Machine-learning estimates, not calculations

| Crystal | Symmetry | Case | Functional | Result |
|---|---|---|---|---|
| monoclinic HfO2 | P21/c | vacancy of O next to interstitial Be | ML-estimated HSE06 | binding energy (positive if they attract) (between neutral defects) 1.1 eV |
| alpha-Al2O3 | R-3c | S on O's site next to Sn on Al's site | estimated HSE06 | binding energy (positive if they attract) (Fermi level at the conduction band's bottom) 0.58 eV |